Machine-learning estimates, not calculations

Within ML-predicted r2SCAN+rVV10, the SrZn₂P₂(0001) (P3̄m1)/Sr₃P₂O₈(0001) (R3̄m) interface is found to have a work of separation of 0.5 J/m2.